These calculated values have been blurred a little, so none is exact.

This section concerns La on Al's site next to La on Al's site in alpha-Al2O3 (R-3c), whose binding energy (positive if they attract) (La_Al(0) + La_Al(+1) → La_Al–La_Al(+1)) in approximate r2SCAN meta-GGA is 0.3 eV.
Approximate HSE06 hybrid DFT puts the binding energy (positive if they attract) (Fermi level at the host's own trapped hole's level) for the complex formed by substitutional F on the O site and substitutional Ca on the Ga site in β-Ga₂O₃ (C2/m, No. 12) at about -0.07 eV.
Applied to an oxygen–aluminum divacancy in rhombohedral perovskite LaAlO₃, approximate HSE06 hybrid DFT gives the binding energy (positive if they attract) (v_Al(-3) + v_O(+2) → v_Al–v_O(-1)) as 2.34 eV.
The binding energy (positive if they attract) (Mg_Al(+1) + Mg_Al(+1) → Mg_Al–Mg_Al(+2)) obtained with approximate HSE06 hybrid DFT for the complex formed by substitutional Mg on the Al site and substitutional Mg on the Al site in rhombohedral perovskite LaAlO₃ (remark: the host may rearrange around Mg_Al–Mg_Al(+2)) is 0.2 eV.
What does approximate HSE06 hybrid DFT give for the binding energy (positive if they attract) (Y_Hf(-1) + H_i(-1) → Y_Hf–H_i(-2)) of the complex formed by H at an interstitial site and substitutional Y on the Hf site in ferroelectric orthorhombic HfO₂? -0.04 eV.
Note on Al on Ga's site next to Hf on Ga's site in beta-Ga2O3 (C2/m): binding energy (positive if they attract) (Fermi level at the conduction band's bottom) with approximate HSE06 hybrid DFT is about 0.24 eV.
Question: For Ti on Si's site next to interstitial C in 4H-SiC (P63mc), what is the binding energy (positive if they attract) (Ti_Si(0) + C_i(0) → Ti_Si–C_i(0)) in approximate r2SCAN meta-GGA? Answer: 1.23 eV.
Method: approximate r2SCAN meta-GGA; property: binding energy (positive if they attract) (Ca_Al(0) + v_Al(+1) → Ca_Al–v_Al(+1)); structure: Ca on Al's site next to a vacancy of Al in wurtzite AlN (P63mc) (remark: Ca_Al–v_Al(+1) can rearrange into a lower defect; the host may rearrange around Ca_Al–v_Al(+1); Ca_Al–v_Al can rearrange into a lower defect; v_Al can rearrange into a lower defect); value: about 1.32 eV.
